Estimates for ideal, clean interfaces

interface between La(001) and rock salt-type CaO(110) / estimated r²SCAN+rVV10 (remark: this method failed a lab check: a work of adhesion's change between two substrates) / reversible work per unit area to separate the interface into two free surfaces 1.56 J/m2
ThIr5(11-21) grown on CsS(010) / estimated r²SCAN+rVV10 (remark: this method failed a lab check: work of separation) / work per unit area to separate the interface into two free surfaces 1.33 J/m2
PbSe(111) grown on hexagonal Si3N4(0001) / estimated r²SCAN+rVV10 / work per unit area to separate the interface into two free surfaces 1.33 J/m2
I4/m Zr5Te4(110) on P21/c Pt5Se4(001) / estimated r²SCAN+rVV10 / work per unit area to separate the interface into two free surfaces 1.25 J/m2
interface between La(111) and SiO2(101) (α-cristobalite type) / estimated r²SCAN+rVV10 (remark: this method failed a lab check: a work of adhesion's change between two substrates) / reversible work per unit area to separate the interface into two free surfaces 0.34 J/m2
RbCl(110) grown on Si(110) / estimated r²SCAN+rVV10 / work per unit area to separate the interface into two free surfaces 0.34 J/m2
P-62m TaN(11-20) on Pm-3m PrHg(100) / estimated r²SCAN+rVV10 / work per unit area to separate the interface into two free surfaces 3.07 J/m2
Ti2O3(0001) grown on NiAs(10-10) / estimated r²SCAN+rVV10 / work per unit area to separate the interface into two free surfaces 1.85 J/m2
MnTe(10-12) grown on K2PdCl4(111) / estimated r²SCAN+rVV10 / work per unit area to separate the interface into two free surfaces 0.49 J/m2
LaScO3(001) grown on LaRhO3(001) / estimated r²SCAN+rVV10 / work per unit area to separate the interface into two free surfaces 3.34 J/m2
P42/mnm CrO2(101) on R-3m LiPb(01-12) / estimated r²SCAN+rVV10 / work per unit area to separate the interface into two free surfaces 2.03 J/m2
Ba2ZrS4(001) grown on MgS(100) / estimated r²SCAN+rVV10 / work per unit area to separate the interface into two free surfaces 0.48 J/m2